Surrogate-model predictions

At the ML-DFT (r2SCAN) level, Pt hopping between interstitial positions in β-silicon nitride (P6_3/m) (q=+2) shows a migration barrier of 0.68 eV.
At the ML-predicted hybrid DFT (HSE06) level, a pair made of a Cd-for-Si substitution and a Fe-for-Si substitution in α-quartz silica (P3_221) (remark: shallow levels aren't counted) shows a transition level above valence band (-2/-3) of 4.74 eV.
At the ML-estimated hybrid DFT (HSE06) level, a pair made of an As-on-B antisite and a Ca-for-B substitution in cubic boron arsenide shows a binding energy (positive if they attract) (As_B(+2) + Ca_B(-1) → As_B–Ca_B(+1)) of 0.95 eV.
According to surrogate hybrid DFT (HSE06), a pair made of a Li-for-Ca substitution and a Ti-for-Ca substitution in CaF2 (calcium fluoride) (Fm-3m) has a binding energy (positive if they attract) (Li_Ca(-1) + Ti_Ca(-1) → Li_Ca–Ti_Ca(-2)) of -0.17 eV.
According to ML-estimated hybrid DFT (HSE06), a pair made of a Ge-for-In substitution and a Sr-for-In substitution in cubic indium oxide has a binding energy (positive if they attract) (between neutral defects) of 2.62 eV.
At the estimated DFT (r2SCAN) level, Fe migration by the vacancy mechanism in Co (P63/mmc) (hcp, on Co's site, paired with a vacancy of Co) shows a migration barrier of 0.75 eV.
At the ML-estimated hybrid DFT (HSE06) level, As on Si's site next to Pd on Si's site in diamond cubic Si (Fd-3m) shows a binding energy (positive if they attract) (between neutral defects) of 1.06 eV.
At the estimated DFT (r2SCAN) level, vacancy-mediated Li diffusion on the C sublattice in 4H-silicon carbide (P6_3mc) (q=-1) shows a migration barrier of 4.19 eV.
According to estimated DFT (r2SCAN), Hf migration by the vacancy mechanism in Ti (P63/mmc) (hcp, on Ti's site, paired with a vacancy of Ti) has a migration barrier of 0.72 eV.
According to ML-predicted hybrid DFT (HSE06), a pair made of a Re-for-In substitution and a Zr-for-Ga substitution in InGaZnO4 (IGZO) (P2/m) (alloy in an ordered configuration) (remark: shallow levels aren't counted) has a transition level above valence band (+2/+1) of 2.58 eV.
According to estimated hybrid DFT (HSE06), vacancy-mediated Cd diffusion on the Sn sublattice in rutile tin dioxide (P4_2/mnm) (q=-6) has a migration barrier of 2.06 eV.
At the estimated hybrid DFT (HSE06) level, a pair made of a C-for-La substitution and a Zr-for-La substitution in rhombohedral lanthanum aluminate (R-3c) (remark: shallow levels aren't counted) shows a transition level above valence band (+2/0) of 3.37 eV.